Estimates from a network trained on simulations for possibly hypothetical materials:

Ti₁₀VSe₁₀ [Imm2] | ML-r²SCAN+rVV10 | interband ε2 (2 eV): 15.4
Sn2In3Al [P3m1] | ML-r2SCAN | interband ε2 (2 eV): 22.6
NiPdAs₂ [C2/c] | ML-r2SCAN | interband ε2 (2 eV): 19.5
CrTiZnPd [Pmmm] | ML-r2SCAN | interband ε2 (2 eV): 22.3
ScPt12C3 [R-3m] | ML-r2SCAN | interband ε2 (2 eV): 21.3
Ca₆MgMn₃Cu₁₄ [P6₃/mmc] | ML-r2SCAN | interband ε2 (2 eV): 12.0
FeCd₂Ir₅ [I4/mmm] | ML-r2SCAN | interband ε2 (2 eV): 36.9
Ni₃PtAs₈ [R3̄] | ML-r2SCAN | interband ε2 (2 eV): 35.7